orthorhombic ordered Mg$_{0.5}$Zn$_{0.5}$O [Pmc2$_{1}$], temperature: 300 by ML-DFT-r2SCAN => mean lattice thermal conductivity with one isotope of each element at 300 K by the Boltzmann equation in r2SCAN 37 W/(m K)
SePdS6 [Pm], at 300 K by ML-r2SCAN+rVV10 => isotopically pure lattice thermal conductivity 3.3 W/(m K)